Formula & Symmetry & Functional & Remark & Result \\
\hline
RhPb deposited on InAlAs$_2$(001) & - & ML-r2SCAN with HSE06 band edges & this method failed a lab check & electron barrier height 0.63 eV \\
O6 Sb1 Sc1 Ti1 & #60 & ML-r2SCAN+rVV10 & - & effective mass of a hole (m*$_h$) 3.19 m0 \\